Estimates for ideal, clean interfaces

SrHg (100) (Pm-3m) on a Fe (110) (Im-3m) substrate
functional: surrogate r2SCAN+rVV10
ideal work of separation (W_sep): 2.19 J/m^2

LaRu2 (111) (Fd-3m) on a Na2Se (110) (Fm-3m) substrate
functional: surrogate r2SCAN+rVV10
remark: this method failed a lab check: work of separation
ideal work of separation (W_sep): 0.99 J/m^2

CoSn (0001) (P6/mmm) on a ZrTe2 (0001) (P-3m1) substrate
functional: surrogate r2SCAN+rVV10
ideal work of separation (W_sep): 1 J/m^2

Pd (100) (Fm-3m) on a ZrO2 (001) (P42/nmc) substrate
functional: surrogate r2SCAN+rVV10
remark: this method failed a lab check: work of separation
ideal work of separation (W_sep): 1.34 J/m^2